Estimates, from a fitted model

ML-estimated ionisation potential [eV]:
Cs₃PbCl₅, 6.50
K₂PtC₄Cl₂P₄, 5.95
Sr2AsI (P63/mmc), 4.33
ZrS₁.₇Se₀.₃, 6.79
BaMg₂As₂, 4.30
ZnBiCl₅, 8.24
RbI₀.₉Cl₀.₁, 6.59
InSb0.99P0.01, 4.83
RbPtCl₃, 6.80
NdMn3S4, 5.71
RbI₃, 6.20
Rb₃N, 2.94
HfSnNCl₃O₆, 8.70
AlO, 5.68
HgP3H4C3IO, 6.25
Cd₂MgAs₂, 4.96
Ba₃Zn₆Ga₂N₈, 3.90
Na1.98Cs0.02Se, 4.70
CoPO₃, 6.71
Ge₃As₄, 5.40
ordered CdI₀.₅Cl₂.₅, 7.90
Zn₂CuP₂, 5.19
Si₂Se₃, 6.04
Mo0.1648Rh1.8952S3 (P21/m), 5.63